# Properties predicted by machine learning

With ML-DFT-r2SCAN, we obtain for tetragonal RbBeAs (rubidium beryllium arsenide) [#129] a high-frequency dielectric constant ε∞ (r2SCAN) of 6.07. Calculations on trigonal ordered CdTe0.5Se0.5 [#156] with ML-DFT-HSE06 yield an ε∞ of 6.52.